A fitted model's guesses for known or invented materials (not first-principles results)

[ML-r²SCAN] CaBe3O4 in Ama2, 300 K: κ_lat without phonon-isotope scattering = 10.9 W/mK
[ML-r2SCAN+U] Y2Mn2O7 in Fd-3m, at 300 K: κ_lat without phonon-isotope scattering = 6.3 W/mK
[ML-r²SCAN] Sc5O7(OH) in P6_3mc, 300 K: κ_lat without phonon-isotope scattering = 5.8 W/mK
[ML-r²SCAN] RbSeP2S6 in P21, at 300 K: κ_lat without phonon-isotope scattering = 0.41 W/mK
[ML-r²SCAN] BaAg6O4 in Pnna, 300 K: κ_lat without phonon-isotope scattering = 0.68 W/mK
[ML-r²SCAN] LiBiO2 in P2_1/c: isotopically pure average lattice thermal conductivity at 300 K (r2SCAN, BTE) = 2.42 W/mK
[ML-r2SCAN+rVV10] SrCuScTe2Se in Cmcm, 300 K: κ_lat without phonon-isotope scattering = 2.25 W/mK
[ML-r2SCAN+rVV10] K3BiSe3 in P2_13, 300 K: κ_lat without phonon-isotope scattering = 0.43 W/mK
[ML-r²SCAN] Ba3Mg2Hg4O9 in Amm2, at 300 K: κ_lat without phonon-isotope scattering = 1.98 W/mK
[ML-r2SCAN+rVV10] KMg2PTe in C2/m, temperature: 300: isotopically pure average lattice thermal conductivity at 300 K (r2SCAN, BTE) = 2.18 W/mK
[ML-r²SCAN] Tb2TiO5 in Pnma, 300 K: κ_lat without phonon-isotope scattering = 7.4 W/mK
[ML-r2SCAN+rVV10] CsSm2Ag3Te5 in Cmcm: isotopically pure average lattice thermal conductivity at 300 K (r2SCAN, BTE) = 0.71 W/mK
[ML-r²SCAN] LaSc3In4Te12 in Fddd, temperature: 300: isotopically pure average lattice thermal conductivity at 300 K (r2SCAN, BTE) = 0.71 W/mK
[ML-r²SCAN] Sr2CaGaO4F in Fmmm: isotopically pure average lattice thermal conductivity at 300 K (r2SCAN, BTE) = 2.05 W/mK
[ML-r²SCAN] Na2MnGeTe3Se in Cm: isotopically pure average lattice thermal conductivity at 300 K (r2SCAN, BTE) = 0.58 W/mK
[ML-r2SCAN+U] manganese metasilicate in Pnma, 300 K: κ_lat without phonon-isotope scattering = 6.6 W/mK